Surrogate-model predictions

P6₃/mmc K₃Sb (0001) with a Fm3̄m Ir (100) overlayer was studied in ML-estimated r²SCAN+rVV10 (remark: this method failed a lab check: work of separation), where its W_sep equals 1.7 J/m2.

I4/mcm Mo₅Ge₃ (100) with an Im3̄m Mo (100) overlayer was studied in ML-estimated r²SCAN+rVV10, where its W_sep equals 3.7 J/m2.

Within ML-estimated r²SCAN+rVV10, P4₂/mnm GeO₂ (100) with a Fm3̄m HoAs (100) overlayer (remark: this method failed a lab check: work of separation) is found to have a W_sep of 0.9 J/m2.

Within ML-estimated r²SCAN+rVV10, Fm3̄m PbSe (110) with a Pm3̄m PrHg (110) overlayer (remark: this method failed a lab check: work of separation) is found to have a W_sep of 1.3 J/m2.

P63/mmc Lu(0001) on Fm-3m NdTe(100) was studied in ML-estimated r²SCAN+rVV10, where its W_sep equals 1.6 J/m2.

P63/mmc Pt2Si3(10-10) on P63/mmc Ru(0001) was studied in ML-estimated r²SCAN+rVV10, where its W_sep equals 3.6 J/m2.

P6₂22 NbGe₂ (0001) with a Cmcm CaTi₂O₄ (001) overlayer was studied in ML-estimated r²SCAN+rVV10, where its W_sep equals 1.9 J/m2.

Within ML-estimated r²SCAN+rVV10, F4̄3m AlAs (110) with a P6₃/mmc RhTe (101̄1) overlayer (remark: this method failed a lab check: work of separation) is found to have a W_sep of 1.2 J/m2.

Within ML-estimated r²SCAN+rVV10, R3̄m TlBiTe₂ (0001) with a P6₃/mmc Ti₂AlC (0001) overlayer (remark: this method failed a lab check: work of separation) is found to have a W_sep of 2.4 J/m2.

P6₃/mmc MoTe₂ (0001) with a Fm3̄m K₂Pt (111) overlayer was studied in ML-estimated r²SCAN+rVV10, where its W_sep equals 0.3 J/m2.

V (110) on top of LiTaO₃ (112̄0) was studied in ML-estimated r²SCAN+rVV10 (remark: this method failed a lab check: a work of adhesion's change between two substrates), where its W_sep equals 2.8 J/m2.

Pm-3m Ti3AlN(100) on Fm-3m LiF(100) was studied in ML-estimated r²SCAN+rVV10 (remark: this method failed a lab check: work of separation), where its W_sep equals 1.1 J/m2.

P4/mmm NbIr (101) with a Pm3̄m Ti₃AlC (100) overlayer was studied in ML-estimated r²SCAN+rVV10, where its W_sep equals 4 J/m2.

R3̄ CaSnO₃ (101̄4) with a Fm3̄m Pd (100) overlayer was studied in ML-estimated r²SCAN+rVV10 (remark: this method failed a lab check: work of separation), where its W_sep equals 1.5 J/m2.

Within ML-estimated r²SCAN+rVV10, Fm3̄m Ag (110) with a P6̄m2 ZrTe (112̄0) overlayer is found to have a W_sep of 1.3 J/m2.

Ce (001) on top of LiNbO₃ (112̄0) was studied in ML-estimated r²SCAN+rVV10 (remark: this method failed a lab check: a work of adhesion's change between two substrates), where its W_sep equals 2.1 J/m2.